Estimates from a network trained on simulations (not simulated directly)

formula, theory, n-SBH [eV]
Mo (110) coating on BaO-terminated BaZrO3 (001) (cubic perovskite type), ML-r²SCAN+rVV10 with HSE06 band edges, 1.0
Ir (001) coating on YF3 (010) (β-YF3 type), ML-r²SCAN+rVV10 with HSE06 band edges, 4.5
Ta (110) coating on BN (0001) (layered boron nitride structure), ML-r²SCAN+rVV10 with HSE06 band edges, 3.3
Ni (001) coating on LaOBr (001) (matlockite type), ML-r²SCAN+rVV10 with HSE06 band edges, 1.4
RuAl (110) coating on KTaO3 (110) (cubic perovskite type), ML-r²SCAN+rVV10 with HSE06 band edges, -0.2
Ag(001) on TeO2(100) (paratellurite structure), ML-r²SCAN+rVV10 with HSE06 band edges, 1.5
Be (0001) coating on Zr-terminated CaZrO3 (010) (orthorhombic perovskite type), ML-r²SCAN+rVV10 with HSE06 band edges, 2.2
Al (111) coating on LaGaO3 (100) (orthorhombic perovskite type), ML-r²SCAN+rVV10 with HSE06 band edges, 1.4
Mo (110) coating on PbWO4 (101) (scheelite type), ML-r²SCAN+rVV10 with HSE06 band edges, 1.4
Al(001) on ZrO2(001) (baddeleyite structure), ML-r²SCAN+rVV10 with HSE06 band edges, 0.9
Rh(001) on PbF2(111) (fluorite structure), ML-r²SCAN+rVV10 with HSE06 band edges, 2.8
Zn (0001) coating on MgF2 (110) (rutile type), ML-r²SCAN+rVV10 with HSE06 band edges, 2.4